Rough figures, taken from calculations and perturbed at random

| Crystal | Symmetry | System | Method | Remark | Thermodynamic charge transition level (-2/-4) from the valence band [eV] |
|---|---|---|---|---|---|
| monoclinic HfO2 | P21/c | complex of Si in place of one Hf atom and a missing O atom | approximate HSE06 | some electrons of Si_Hf–v_O(-4) may be the host's own | 4.87 |